Surrogate-model predictions for real and hypothetical materials (not simulated directly)

- hexagonal CdSe(10-10) with a rhombohedral Sb$_2$Te$_2$Se(0001) overlayer: ML-r2SCAN+rVV10 with HSE06 band edges VBM of the film relative to the substrate 0.95 eV
- P-3m1 PtS2(0001) on R-3m YOF(0001): ML-r2SCAN+rVV10 with HSE06 band edges VBM of the film relative to the substrate 1.41 eV
- rhombohedral LaAlO$_3$(01-12) with a SiO$_2$(001) [P4$_1$2$_1$2] overlayer: ML-r2SCAN+rVV10 with HSE06 band edges VBM of the film relative to the substrate -2.34 eV
- Pnnm Bi2O2S(110) on P63/mmc MoSe2(0001): ML-r2SCAN+rVV10 with HSE06 band edges VBM of the film relative to the substrate 0.14 eV
- cubic HfO$_2$(111) with a trigonal SrMg$_2$As$_2$(10-11) overlayer: ML-r2SCAN+rVV10 with HSE06 band edges VBM of the film relative to the substrate 3.87 eV
- orthorhombic AlInN$_2$(100) [wurtzite (11-20)] with a cubic BaZrO$_3$(110) overlayer, coincidence cell 2: ML-r2SCAN+rVV10 with HSE06 band edges VBM of the film relative to the substrate -1.77 eV
- tetragonal Zn$_3$P$_2$(101) with a mullite-type Bi$_2$Al$_4$O$_9$(001) overlayer: ML-r2SCAN+rVV10 with HSE06 band edges VBM of the film relative to the substrate -2.58 eV
- orthorhombic Y$_3$TaO$_7$(100) with a tetragonal SrWO$_4$(112) overlayer: ML-r2SCAN+rVV10 with HSE06 band edges VBM of the film relative to the substrate -1.52 eV
- tetragonal Ga$_2$AsP(112) [zincblende (110)] with an orthorhombic Sr$_2$SnS$_4$(100) overlayer: ML-r2SCAN+rVV10 with HSE06 band edges VBM of the film relative to the substrate -1.75 eV
- marcasite-type OsSb$_2$(110) with an orthorhombic ScAlN$_2$(010) [wurtzite (10-10)] overlayer: ML-r2SCAN+rVV10 with HSE06 band edges VBM of the film relative to the substrate -1.37 eV
- loellingite FeAs$_2$(010) with a cubic ZnS(110) overlayer: ML-r2SCAN+rVV10 with HSE06 band edges VBM of the film relative to the substrate -0.87 eV
- Pnma BiF3(010) on I-42d CuInS2(103): ML-r2SCAN+rVV10 with HSE06 band edges VBM of the film relative to the substrate -3.72 eV
- Fm-3m BaSe(100) on P-4m2 InGaSb2(100) [zincblende (110)]: ML-r2SCAN+rVV10 with HSE06 band edges VBM of the film relative to the substrate -1.62 eV
- Pnma GeSe(100) on P2/c ZnWO4(010): ML-r2SCAN+rVV10 with HSE06 band edges VBM of the film relative to the substrate 2.94 eV
- rhombohedral Sb$_2$Te$_3$(0001) with a tetragonal Ba$_2$PbO$_4$(001) overlayer: ML-r2SCAN+rVV10 with HSE06 band edges VBM of the film relative to the substrate -1.47 eV
- β-BaCu$_4$S$_3$(011) with a TiO$_2$(101) [P4$_2$/mnm] overlayer: ML-r2SCAN+rVV10 with HSE06 band edges VBM of the film relative to the substrate -2.44 eV
- trigonal Te(10-10) with an orthorhombic Sr$_3$Sn$_2$O$_7$(100) overlayer: ML-r2SCAN+rVV10 with HSE06 band edges VBM of the film relative to the substrate -2.19 eV
- tetragonal NbO$_2$(100) with a cubic BaF$_2$(111) overlayer: ML-r2SCAN+rVV10 with HSE06 band edges VBM of the film relative to the substrate -5.23 eV
- cubic Ge(100) with a 6H SiC(10-10) overlayer: ML-r2SCAN+rVV10 with HSE06 band edges VBM of the film relative to the substrate -1.55 eV
- rhombohedral Ba$_3$Nb$_2$O$_8$(0001) with a tetragonal CdZnTe$_2$(100) [zincblende (110)] overlayer: ML-r2SCAN+rVV10 with HSE06 band edges VBM of the film relative to the substrate 0.91 eV
- tetragonal YPO$_4$(100) with a monoclinic La$_2$Si$_2$O$_7$(001) overlayer: ML-r2SCAN+rVV10 with HSE06 band edges VBM of the film relative to the substrate 0.58 eV
- 1:2 ordered perovskite Ba$_3$MgNb$_2$O$_9$(10-12) with a tetragonal Ba$_2$ZnN$_2$(001) overlayer, coincidence cell 3: ML-r2SCAN+rVV10 with HSE06 band edges VBM of the film relative to the substrate 3.23 eV
- c-BN(100) with a tetragonal AlInAs$_2$(001) [zincblende (100)] overlayer, coincidence cell 2: ML-r2SCAN+rVV10 with HSE06 band edges VBM of the film relative to the substrate 1.33 eV
- cubic ScPdSb(110) with a tetragonal Ca$_3$BN$_3$(110) overlayer, coincidence cell 2: ML-r2SCAN+rVV10 with HSE06 band edges VBM of the film relative to the substrate -1.05 eV